Estimated by a model fitted to DFT

[ML-hybrid DFT (HSE06)] 4H-carborundum [P6₃mc, #186], pair made of Be at the Si position and As at the C position: binding energy (positive if they attract) (As_C(+1) + Be_Si(0) → As_C–Be_Si(+1)) = 1.41 eV
[ML-predicted hybrid DFT (HSE06)] monoclinic hafnium(IV) oxide, pair made of Ni in an interstitial position and Ba at the Hf position: binding energy (positive if they attract) (Ba_Hf(-2) + Ni_i(+1) → Ba_Hf–Ni_i(-1)) = 0.92 eV